Estimated by a model fitted to DFT

crystal	system	theory	result
4H-SiC	B substituting for Si in the first coordination shell of Mg at a site normally held by Si	ML-predicted HSE06	binding energy (positive if they attract) (B_Si(-1) + Mg_Si(+1) → B_Si–Mg_Si(0)) 0.87 eV
zinc-blende SiGe	Ru-on-Ge substitution and K at an interstitial site side by side, an ordered alloy	estimated HSE06	binding energy (positive if they attract) (Fermi level at the valence band's top) -0.34 eV